# A fitted model's guesses for materials that may not exist (not first-principles results)

Ru<sub>2</sub>NiCo<sub>9</sub>Ta<sub>2</sub>Zr<sub>4</sub> in #160 was studied in ML-r2SCAN, where its E<sub>form</sub> (SOC) equals -0.24 eV per atom.